ML estimates for known or invented materials:

## Ba2Mg2Sb2O (I4/mmm)
ML-r²SCAN+rVV10 results
remark: without LO-TO splitting
top zone-centre optical mode: 325 cm-1

## Mg3TiO2(BO3)2 (P-1)
ML-r²SCANh results
remark: without LO-TO splitting
top zone-centre optical mode: 1399 cm-1

## K3CrF6 (Fm-3m)
ML-PBEsol+U results
remark: without LO-TO splitting
top zone-centre optical mode: 554 cm-1

## La2CaVO6 (P2_1/c)
ML-r²SCAN+U results
remark: without LO-TO splitting
top zone-centre optical mode: 679 cm-1

## Ba4P2Te (Fd-3m)
ML-HSEsol results
remark: without LO-TO splitting
top zone-centre optical mode: 232 cm-1

## KAgPbO2 (C2/m)
ML-r²SCAN+U results
remark: without LO-TO splitting
top zone-centre optical mode: 529 cm-1

## Ba3SrSi2 (Ibam)
ML-DFT (r2SCAN) results
remark: without LO-TO splitting
top zone-centre optical mode: 214 cm-1

## Mn3B7O14 (Cm)
ML-r²SCAN+U results
remark: without LO-TO splitting
top zone-centre optical mode: 1293 cm-1

## Ba2Au2SnS4 (Fddd)
ML-r²SCAN+rVV10 results
remark: without LO-TO splitting
top zone-centre optical mode: 338 cm-1

## Y16Si3GeTe16 (Pna2_1)
ML-r²SCAN+rVV10 results
remark: without LO-TO splitting
top zone-centre optical mode: 308 cm-1

## VAg2TePO10 (P-3m1)
ML-DFT (r2SCAN) results
remark: without LO-TO splitting
top zone-centre optical mode: 961 cm-1

## Zr3In4C6 (R-3m)
ML-DFT (r2SCAN) results
remark: without LO-TO splitting
top zone-centre optical mode: 772 cm-1